Surrogate-model predictions

tetragonal titanium(IV) oxide (TiO₂) in P4₂/mnm, Fe interstitial migration, rutile, q=+2
functional: estimated r2SCAN
migration barrier: 1.32 eV

bixbyite yttrium sesquioxide, Feᵢ–Naᵢ center
functional: ML-HSE06
remark: shallow levels aren't counted
transition level (4+/3+) above E_v: 0.98 eV

α-aluminum(III) oxide in R3̄c, Se_O–V_Al center
functional: estimated HSE06
association energy (Se_O[1+] + V_Al[1−] ⇌ (Se_O-V_Al)[0], positive means attraction): 4.88 eV

cubic boron monoarsenide in F4̄3m, La_B–V_B center
functional: ML-HSE06
association energy (La_B[0] + V_B[2−] ⇌ (La_B-V_B)[2−], positive means attraction): 1.07 eV

hexagonal carborundum (SiC) in P6₃mc, Ca interstitial migration, 4H, q=+2
functional: surrogate r2SCAN
migration barrier: 2.38 eV

cubic zinc monosulfide (ZnS) in F4̄3m, Ru interstitial migration, zinc-blende, q=+4
functional: ML-r2SCAN
migration barrier: 1.43 eV

beta-trisilicon tetranitride, S_N–Sr_Si center
functional: ML-HSE06
association energy (Fermi energy at the valence band edge, positive means attraction): 0.91 eV

CdTe in F-43m, Co migration by the interstitial mechanism, zinc-blende, charge +1
functional: ML-estimated r2SCAN
migration barrier: 0.43 eV

o-hafnium(IV) oxide in Pca2₁, I_O–Fᵢ center
functional: estimated HSE06
association energy (Fermi energy at mid-gap, positive means attraction): 0.77 eV

InGaZnO4 in P2/m, Nb on Zn's site next to interstitial Fe, an ordered alloy
functional: ML-predicted HSE06
association energy (Nb_Zn[2+] + Feᵢ[1+] ⇌ (Nb_Zn-Feᵢ)[3+], positive means attraction): -0.35 eV

gallium mononitride (GaN), Ga_N–Niᵢ center
functional: ML-predicted HSE06
association energy (Ga_N[2+] + Niᵢ[2+] ⇌ (Ga_N-Niᵢ)[4+], positive means attraction): -0.56 eV

monoclinic ZrO2 in P21/c, I on O's site next to Na on Zr's site
functional: ML-HSE06
association energy (I_O[1+] + Na_Zr[3−] ⇌ (I_O-Na_Zr)[2−], positive means attraction): 1.71 eV